{"compound": "rhombohedral Lu2SiSe", "space_group": "No. 166", "system": "(10-14) slab", "method": "ML-DFT-r2SCAN", "H adsorption energy (r2SCAN) [eV]": -0.12}
{"compound": "ZnBeTe2", "space_group": "P-4m2", "system": "(201) surface", "method": "ML-RPBE", "CH3 adsorption energy (RPBE) [eV]": 1.51}
{"compound": "tetragonal PtS", "space_group": "No. 84", "system": "(110) slab", "method": "ML-RPBE", "ΔE_O (RPBE) [eV]": 1.63}
{"compound": "orthorhombic Zr3GeC", "space_group": "No. 63", "system": "(110) slab", "method": "ML-RPBE", "ΔE_S (RPBE) [eV]": -3.21}